Output of a DFT surrogate for materials that may not exist (not simulated directly)

Crystal & Symmetry & Theory & Remark & Result \\
\hline
Ti$_{45}$Se$_{16}$ & C2/m, monoclinic & ML-r²SCAN & - & estimated band gap 0.0 eV \\
Sc$_3$GeTe$_2$ & P$\bar{3}$m1, trigonal & ML-r²SCAN & - & bulk modulus 70 GPa \\
GaSb/Al0.875Ga0.125Sb on In0.125Al0.875Sb(001) & - & ML-HSE06 + SOC & this method failed a lab check & hole barrier from the first layer into the second 0.5 eV \\
Au$_2$Pt$_2$NiCoTi$_2$ & P$\bar{4}$m2, tetragonal & ML-r²SCAN & - & bulk modulus 196 GPa \\